Estimates from a network trained on simulations (not simulated directly)

ML-r2SCAN run on VSc₁₄Sb (P4/mmm, No. 123) finished: ρ × λ (worst axis) = 45.6 ×10⁻¹⁶ Ω m²
ML-r2SCAN run on Lu₅Sn₃ (P6₃/mcm, No. 193) finished: ρ × λ (worst axis) = 44.9 ×10⁻¹⁶ Ω m²
ML-r2SCAN run on Sc₅AgRu₆ (P6̄2c, No. 190) finished: ρ × λ (worst axis) = 24.0 ×10⁻¹⁶ Ω m²
ML-r2SCAN run on Ti₄Pt₅Al (P4/mmm, No. 123) finished: ρ × λ (worst axis) = 18.9 ×10⁻¹⁶ Ω m²